Rough figures, taken from calculations and perturbed at random

| crystal | case | functional | binding energy (positive if they attract) (C_Al(+1) + N_O(-1) → C_Al–N_O(0)) [eV] |
|---|---|---|---|
| sapphire (Al2O3) | complex formed by N substituting for O and C substituting for Al | approximate HSE06 | 2.74 |